# Predictions of a model fitted to DFT for real and hypothetical materials

compound, space group, system, theory, percentage of κ_lat carried by phonon coherences
magnesium gold fluoride (MgAu2F8), P-1, 300 K, ML-r2SCAN+U, 11
V2ZnBiO6, R-3, at 300 K, ML-r2SCAN+U, 17
Be2Mg2As2O, I4/mmm, 300 K, ML-r2SCAN+rVV10, 4
Na2BiAsTe4, P2/m, 300 K, ML-r2SCAN+rVV10, 18
titanium gallium tantalum oxide (TiGaTaO6), P42nm, 300 K, ML-r2SCAN+U, 12
calcium gallium hydride (CaGaH5), Pnma, 300 K, ML-r²SCAN, 22
Tb3O4F, R-3m, 300 K, ML-r²SCAN, 14
strontium zinc platinum oxide (SrZnPtO4), P-1, 300 K, ML-r²SCAN, 3
osmium arsenide (OsAs2), P21/c, 300 K, ML-r²SCAN, 0
titanium tin oxide (Ti5Sn5O14), P1, 300 K, ML-r2SCAN+U, 18
magnesium manganese hafnium oxide (MgMnHf2O6), P21/c, 300 K, ML-r2SCAN+U, 13
ordered Mg0.45Zn0.25Hg0.3S, P-1, 300 K, ML-r²SCAN, 18